Estimated by a model fitted to DFT

ML-predicted HSE06 run on bulk hexagonal BN, 1NN complex of the Ta_B substitutional defect with Mn at an interstitial site (remark: shallow levels aren't counted) finished: CBM-referenced depth of ε(+2/+1) = 3.76 eV
ML-HSE06 run on alpha-quartz SiO2, O at an interstitial site with one K atom in an interstitial position as its nearest neighbour (remark: shallow levels aren't counted) finished: distance of the 0/-1 level below the conduction band = 4.53 eV